Estimated by a model fitted to DFT

crystal & symmetry & system & method & remark & result \\
\hline
monoclinic HfO2 & P21/c & Al on Hf's site next to P on Hf's site & ML-hybrid DFT (HSE06) & - & E_bind (positive means attraction) for Al_Hf (q = 0) + P_Hf (q = +1) -> (Al_Hf-P_Hf) (q = +1) 0.7 eV \\
θ-alumina & - & Y–Sc complex (Y_Al–Sc_Al) & estimated hybrid DFT (HSE06) & - & E_bind (positive means attraction) for EF at the CBM 0.04 eV \\
β-gallium oxide & C2/m & N–Ag complex (Nᵢ–Ag_Ga) & estimated hybrid DFT (HSE06) & - & E_bind (positive means attraction) for EF at midgap 1.61 eV \\
monoclinic zirconia & P2₁/c & Li–Al complex (Liᵢ–Al_Zr) & ML-estimated hybrid DFT (HSE06) & shallow levels aren't counted & (+/0) thermodynamic transition level below the conduction band edge 4.54 eV \\
HfZrO4 & Pc & Cd migration by the interstitial mechanism, ordered ferroelectric, charge 0 & surrogate DFT (r2SCAN) & - & migration barrier 1.37 eV \\
Y₃Al₅O₁₂ (YAG) & Ia3̄d & vanadium interstitial migration, garnet, charge state +2 & surrogate DFT (r2SCAN) & - & migration barrier 1.07 eV \\
wurtzite aluminum nitride & - & Te–Ta complex (Te_N–Ta_Al) & ML-predicted hybrid DFT (HSE06) & - & E_bind (positive means attraction) for neutral defects 1.58 eV \\
anatase (titanium dioxide) & - & Nb–C complex (Nb_Ti–C_O) & estimated hybrid DFT (HSE06) & shallow levels aren't counted & (5+/3+) thermodynamic transition level above the valence band edge 2.98 eV \\
SiC (silicon carbide) & P6₃mc & diffusion of Si-site N via Si vacancies, 4H, charge state -1 & surrogate DFT (r2SCAN) & - & migration barrier 5.15 eV \\
ZrSiO₄ (zirconium silicate) & I4₁/amd & Mn–Ge complex (Mnᵢ–Ge_Si) & ML-predicted hybrid DFT (HSE06) & - & E_bind (positive means attraction) for Ge_Si (q = 0) + Mnᵢ (q = +1) -> (Ge_Si-Mnᵢ) (q = +1) 0.31 eV \\
2H-WS2 & P63/mmc & Si on W's site next to Ti on W's site & ML-predicted hybrid DFT (HSE06) & - & E_bind (positive means attraction) for Si_W (q = -1) + Ti_W (q = -2) -> (Si_W-Ti_W) (q = -3) -0.82 eV \\
α-calcium fluoride & - & Si–Ga complex (Si_Ca–Ga_Ca) & estimated hybrid DFT (HSE06) & - & E_bind (positive means attraction) for Ga_Ca (q = +1) + Si_Ca (q = +2) -> (Ga_Ca-Si_Ca) (q = +3) 0 eV \\
ZnSe (zinc selenide) & F4̄3m & Be interstitial migration, zinc-blende, charge state 0 & surrogate DFT (r2SCAN) & - & migration barrier 0.75 eV \\
beta-silicon nitride & - & Sr–Ga complex (Sr_Si–Ga_N) & surrogate hybrid DFT (HSE06) & - & E_bind (positive means attraction) for Ga_N (q = +2) + Sr_Si (q = 0) -> (Ga_N-Sr_Si) (q = +2) 4.53 eV \\
zinc-blende GaAs & F-43m & Mg on Ga's site next to interstitial Na & surrogate hybrid DFT (HSE06) & - & E_bind (positive means attraction) for neutral defects 1.74 eV \\
HfSiO₄ (hafnium silicate) & I4₁/amd & Sb interstitial migration, zircon-type, charge state 0 & estimated hybrid DFT (HSE06) & - & migration barrier 0.54 eV \\